ML estimates (not simulated directly).

With ML-r2SCAN, we obtain for a-Zr72Co5B23 (at.%) (remark: a learned potential made the glass) an E_form of -0.15 eV per atom. Calculations on non-crystalline B60C38N2 (at.%, mass density 2.503 g cm⁻³) with ML-r²SCAN+rVV10 (remark: a learned potential made the glass) yield an E_form of 0.30 eV per atom. Calculations on non-crystalline (Al2O3)0.449(SiO2)0.478(HfO2)0.072 with ML-r²SCAN+rVV10 (remark: a learned potential made the glass) yield an E_form of -3.13 eV per atom. Calculations on non-crystalline Sn28Ge15P11S46 (at.%) with ML-r²SCAN+rVV10 (remark: a learned potential made the glass) yield an E_form of -0.21 eV per atom.